LaSc0.25Al0.75O3/SrGe0.75Ti0.25O3 interface, pseudomorphic on Ba0.5Ca0.5ZrO3(001) by an ML model of a dielectric-dependent hybrid + spin-orbit coupling (remark: this method failed a lab check) -> hole barrier from the first layer into the second -0.25 eV
Nb4P3N (Pmm2) by ML-r2SCAN -> resistivity at 300 K 35.1 μΩ cm
Al0.8125Ga0.1875As/Zn0.4375Mg0.5625S on Ge(110) by ML-HSE06 + spin-orbit coupling (remark: this method failed a lab check) -> electron barrier from the first layer into the second -0.06 eV
rhombohedral Ba3Nb2O8(01-12) on top of hexagonal MoSe2(0001) by ML-r2SCAN+rVV10 with HSE06 band edges -> valence offset (film less substrate) -1.77 eV
NNa9S3 (Pm-3m, cubic) by ML-HSE06+D3 -> predicted band gap 1.77 eV
Nb14PdS16Se28Ti7(11-21) surface (P-6m2, hexagonal) by ML-r2SCAN+rVV10 -> surface energy 0.69 J/m²
GeO8Te2Tl(1 -2 1) surface (P-1, triclinic), from the bulk band edges by ML-HSE06 -> ionization potential 7.52 eV
V2B3/AlGaAs2(001) Schottky contact by ML-r2SCAN -> interface energy 2.01 J/m²
LaScO3/PbSnO3 interface, pseudomorphic on LaInO3(001) by an ML model of a dielectric-dependent hybrid + spin-orbit coupling (remark: this method failed a lab check) -> hole barrier from the first layer into the second -0.52 eV
Dy2NiO6Ru double perovskite(0 1 1) surface, from the bulk band edges by ML-r2SCAN (remark: 4f levels left out) -> ionization potential 3.91 eV
SrSc4As2O12 (I4/m) by ML-r2SCAN -> static permittivity 19.3
BaO8Rh4 (P-1, triclinic) by ML-r2SCAN -> plasma frequency 0.90 eV